Estimated by a model fitted to DFT

## w-AlN, substitutional Sn on the Al site directly beside Zr substituting for Al
surrogate HSE06 results
energy gain upon Sn_Al(-1) + Zr_Al(+1) → Sn_Al–Zr_Al(0): 1.19 eV

## wurtzite GaN, O_N substitutional defect paired with substitutional P on the Ga site at nearest-neighbour distance
ML-predicted HSE06 results
remark: shallow levels aren't counted
transition level for +3/+1 relative to the VBM: 1.81 eV